Learned estimates of DFT results.

Calculations on Zn4Ga2As3I5 (Pmm2) with ML-r2SCAN yield a shear modulus μ of 17.8 GPa.